Estimated by a model fitted to DFT

According to ML-r2SCAN+rVV10, the TiRe(111)/KLaO₂(0001) interface (remark: this method failed a lab check: work of separation) has an interfacial work of separation of 0.6 J/m².
At the ML-r2SCAN+rVV10 level, the Rb₂PtC₂(10-10)/BeSe(100) interface shows an interfacial work of separation of 0.8 J/m².
According to ML-r2SCAN+rVV10, the Pt₃Ge₂(100)/YAg(100) interface has an interfacial work of separation of 5 J/m².
At the ML-r2SCAN+rVV10 level, Cmcm ScGe(001) on P4/mbm Hf3Si2(110) shows an interfacial work of separation of 3 J/m².
According to ML-r2SCAN+rVV10, the Pd₃Te₂(010)/Co₂FeAl(110) interface has an interfacial work of separation of 2.7 J/m².
According to ML-r2SCAN+rVV10, the Cu₃Au(110)/ZrSi(111) interface has an interfacial work of separation of 2.8 J/m².
At the ML-r2SCAN+rVV10 level, the ThGe(100)/NbRh₃(100) interface shows an interfacial work of separation of 3.7 J/m².
According to ML-r2SCAN+rVV10, Pnma CaH2(011) on Pnma NdScO3(001) has an interfacial work of separation of 1.8 J/m².
At the ML-r2SCAN+rVV10 level, the Pd₇Se₂(001)/IrGe(011) interface shows an interfacial work of separation of 2.5 J/m².
At the ML-r2SCAN+rVV10 level, I4/mcm Ta5Ge3(110) on P41212 SiO2(100) (remark: this method failed a lab check: work of separation) shows an interfacial work of separation of 2.9 J/m².
At the ML-r2SCAN+rVV10 level, the Re(10-10)/YCuS₂(100) interface (remark: this method failed a lab check: work of separation) shows an interfacial work of separation of 1.9 J/m².
At the ML-r2SCAN+rVV10 level, the Pd(001)/ZrSi₂(001) interface (remark: this method has passed no lab check, and failed one on pairs that react) shows an interfacial work of separation of 4.3 J/m².
According to ML-r2SCAN+rVV10, the Gd₂BiO₂(101)/AlB₂(0001) interface has an interfacial work of separation of 1.8 J/m².
According to ML-r2SCAN+rVV10, the CoAl(110)/Ta₂C(01−12) interface (remark: this method has passed no lab check, and failed one on pairs that react) has an interfacial work of separation of 3.6 J/m².
At the ML-r2SCAN+rVV10 level, Cmcm Zr3AlN(021) on P6/mmm AlB2(10-12) shows an interfacial work of separation of 4.3 J/m².
At the ML-r2SCAN+rVV10 level, the CoSi₂(111)/TiW(111) [bcc (111)] interface shows an interfacial work of separation of 4.5 J/m².